According to ML-r2SCAN+rVV10, Au(111) on a KPrS₂(0001) substrate (remark: this method failed a lab check) has a W_sep of 0.38 J/m^2.

According to ML-RPBE, the Rh₆Zn₅Sb (011) surface [Immm] has a ΔE_O (RPBE) of 0.92 eV.

According to ML-r2SCAN, Mg₅AlGa₄₁Te₆ [I4/m] has an estimated band-gap energy of 0.00 eV.

At the ML-r2SCAN level, Sr₃Ir₂O₉ [R3̄] (for T = 300 K) shows a lattice thermal conductivity without isotope scattering of 1.39 W/m·K.

At the ML-r2SCAN level, Li2NaF6 [P21/c] shows a bulk modulus of 34.5 GPa.

According to ML-r2SCAN, the Sn₃Te₄ (011̄5) surface [R3̄m] has a vacuum work function of 4.65 eV.

At the ML-r2SCAN with HSE06 band edges level, Mg on La's site in LaTa3O9 [Pnma] (in the growth that favours it most) (remark: further charges may be stable) shows a defect formation energy at mid-gap of 1.54 eV.

At the ML-r2SCAN level, a neutral vacant Hf site in V₅Hf₆ [Cmmm] (hafnium chemical potential at its upper limit) shows a formation energy of 2.71 eV.

According to ML-r2SCAN, Ba₅Zr₃GaAg₃ [P3̄1m] has an unscreened plasma frequency of 1.95 eV.

At the ML-r2SCAN level, Si-Al-La-O-N glass (cation ratio Si:Al:La = 44:41:15, N/(N+O) = 0.2) (remark: a learned potential made the glass) shows a formation energy per atom (ΔEf) of -2.72 eV/atom.

According to ML-r2SCAN, Lu-Hf-Zr-O-N glass (cation ratio Lu:Hf:Zr = 49:33:18, N/(N+O) = 0.49) (remark: a learned potential made the glass) has an ε(0) of 22.0.

According to ML-r2SCAN+rVV10, IrPt₂ [P6₃/mmc] has a bulk modulus of 311 GPa.

At the ML-HSE06 with spin–orbit coupling level, GaAs/Al0.875Ga0.125Sb on InP(001) (remark: this method failed a lab check) shows a conduction band step from the first layer to the second layer of 0.63 eV.

According to ML-r2SCAN+rVV10 with HSE06 band edges, Bi₂TeO₆(010) with an AlGaAs₂(112) [zincblende (110)] overlayer has a valence band step from the substrate to the film of 2.13 eV.

According to ML-r2SCAN0, ThZrPb₃F₁₄ [R3m] has a formation enthalpy of -3.49 eV/atom.

At the ML-r2SCAN+U level, GeCeO₄ [Cmmm] shows a formation enthalpy of -2.69 eV/atom.

At the ML-r2SCAN+rVV10 level, InTeReO₈ [P3m1] shows an effective mass of holes of 6.7 m0.

At the ML-HSE06 with spin-orbit coupling where it matters, averaged at 300 K, over all directions level, Ca3Hg2Se5 [I-4m2] shows an average effective mass of holes with the HSE06 hybrid functional of 1.08 m0.

According to ML-r2SCAN, paired Pd-on-In and In-on-Pd antisites in Ba₂Pd₃In₅ [Ibam] (charge: 0) has a swap energy ΔE_swap for two nearby atoms of 0.70 eV.

At the ML-HSE06 level, LiMgBeAlO₄ [I4̄] shows an estimated band-gap energy of 6.61 eV.

According to ML-r2SCAN with HSE06 band edges, a Zr-for-Y substitution in La₃YO₆ [R3̄] (remark: further charges may be stable) has a transition level ε(+/0) measured from the VBM of 4.98 eV.

According to ML-r2SCAN with HSE06 band edges, Mo3P on Si(110), with segregated F (remark: this method failed a lab check) has an electron injection barrier of 0.46 eV.

According to ML-r2SCAN, the RaUO₄ (210) surface [Pnma] (from the bulk band edges) has an ionization energy of 6.15 eV.

At the ML-HSE06 level, K₄Ni₂Si₂₃ [P4₂/mmc] shows a formation enthalpy of -0.03 eV/atom.

According to ML-r2SCAN+rVV10, InMgOx glass (In:Mg = 80:20) (remark: a learned potential made the glass) has a dens. of 6.34 g cm⁻³.

According to ML-r2SCAN, the crystalline W₃Al–ZrO₂ interface, with 4.5 interfacial O atoms per nm² (remark: a learned potential made the glass; this method failed a lab check) has an EWF of 4.08 eV.

According to ML-r2SCAN+rVV10, SrCl₂(111) on a RuAl₂(001) substrate (remark: this method failed a lab check) has a W_sep of 0.46 J/m^2.

According to ML-HSE06, Ca₄Cd₆Hg₃Sb₂Te₁₀ [Pm] has an optical dielectric constant of 8.8.

At the ML-r2SCAN+rVV10 with HSE06 band edges level, the monolayer SnS₂/Bi(0001) interface (remark: this method failed a lab check) shows an electron injection barrier of 0.20 eV.

At the ML-r2SCAN level, the Ta₃Si (310) surface [Pm3̄n] shows a surface energy γ of 2.44 J/m^2.

According to ML-r2SCAN+rVV10, amorphous Si42Al40Mo18 oxynitride with 60% N (remark: a learned potential made the glass) has a dens. of 3.64 g cm⁻³.

At the ML-r2SCAN level, a neutral vacant P site in Si₁₅O₈P₁₄ [Pc] (phosphorus chemical potential at its upper limit) shows a formation energy of 2.80 eV.